Estimated by a model fitted to DFT

Compound	Symmetry	Case	Theory	Result
beta-Ga2O3	C2/m	Re on Ga's site next to Zr on Ga's site	surrogate HSE06	E_bind (neutral pair from neutral constituents, isolated defects minus complex) 0.15 eV
2H-molybdenum(IV) sulfide	-	complex formed by phosphorus replacing sulfur and a fluorine interstitial defect	estimated HSE06	E_bind (P_S[−] + F_i[−] + h⁺ -> (P_S–F_i)[−], isolated defects minus complex) 0.16 eV
sinoite (disilicon dinitride oxide)	-	complex formed by a copper interstitial defect and a potassium interstitial defect	ML-estimated HSE06	E_bind (Cu_i[+] + K_i[+] -> (Cu_i–K_i)[2+], isolated defects minus complex) -0.53 eV
cubic boron arsenide	-	complex formed by lanthanum replacing boron and a hydrogen interstitial defect	ML-estimated HSE06	E_bind (La_B[0] + H_i[+] -> (La_B–H_i)[+], isolated defects minus complex) 0.77 eV
cubic Y2O3	Ia-3	La on Y's site next to interstitial Fe	estimated HSE06	E_bind (La_Y[0] + Fe_i[3+] -> (La_Y–Fe_i)[3+], isolated defects minus complex) 0.09 eV
wurtzite aluminum nitride	P63mc, No. 186	complex formed by calcium replacing aluminum and a lithium interstitial defect	surrogate HSE06	E_bind (Ca_Al[+] + Li_i[+] -> (Ca_Al–Li_i)[2+], isolated defects minus complex) 0.03 eV
cuprite dicopper oxide	-	complex formed by calcium replacing copper and a hydrogen interstitial defect	surrogate HSE06	E_bind (Fermi level in the middle of the gap, isolated defects minus complex) 0.64 eV
HfO2 (hafnium dioxide)	Pca21, No. 29	complex formed by potassium replacing hafnium and a hydrogen interstitial defect	surrogate HSE06	E_bind (Fermi level at the host's own trapped hole's level, isolated defects minus complex) 0.07 eV
c-indium sesquioxide	-	complex formed by calcium replacing indium and an indium vacancy defect	ML-predicted HSE06	E_bind (Ca_In[−] + Vac_In[0] -> (Ca_In–Vac_In)[−], isolated defects minus complex) 0.55 eV
HfZrO4	Pc	Al on Hf's site next to P on O's site, an ordered alloy	ML-predicted HSE06	E_bind (Fermi level at the host's own trapped hole's level, isolated defects minus complex) 2.59 eV
c-silicon	-	complex formed by ruthenium on a lattice site and a carbon interstitial defect	ML-HSE06	E_bind (Ru_Si[0] + C_i[0] -> (Ru_Si–C_i)[0], isolated defects minus complex) 1.83 eV
4H-silicon carbide	P63mc, No. 186	complex formed by fluorine replacing carbon and oxygen replacing carbon	ML-estimated HSE06	E_bind (Fermi level at the conduction band minimum, isolated defects minus complex) 1.72 eV
α-aluminium oxide	-	complex formed by nitrogen replacing oxygen and a nickel interstitial defect	surrogate HSE06	E_bind (N_O[−] + Ni_i[0] -> (N_O–Ni_i)[−], isolated defects minus complex) 0.43 eV
low quartz (silicon dioxide)	-	complex formed by arsenic replacing silicon and hafnium replacing silicon	ML-predicted HSE06	E_bind (As_Si[−] + Hf_Si[0] -> (As_Si–Hf_Si)[−], isolated defects minus complex) 0.81 eV
InGaZnO4 (IGZO)	P2/m, No. 10	complex formed by magnesium replacing zinc and tantalum replacing zinc, chemically ordered alloy	ML-predicted HSE06	E_bind (neutral pair from neutral constituents, isolated defects minus complex) 0.06 eV
C (carbon)	Fd-3m, No. 227	complex formed by nitrogen on a lattice site and a nitrogen interstitial defect	ML-predicted HSE06	E_bind (N_C[+] + N_i[0] -> (N_C–N_i)[+], isolated defects minus complex) 1.79 eV